Machine-learning estimates, not calculations

- Ce(001)/TiC(110) (rock salt type) interface: estimated r²SCAN+rVV10 (remark: this method has passed no lab check, and failed one on pairs that react) work of separation 4.19 J/m²
- body-centered cubic Li(110)/tetragonal Li2CN2(101) stack: estimated r²SCAN+rVV10 (remark: this method failed a lab check: work of separation) work of separation 0.4 J/m²
- Pm-3m Ti3InN(111) on Pna21 ZnCl2(110): estimated r²SCAN+rVV10 (remark: this method failed a lab check: work of separation) work of separation 1.42 J/m²
- CsCl-type ErMg(110)/tetragonal MnIr(101) stack: estimated r²SCAN+rVV10 work of separation 3.28 J/m²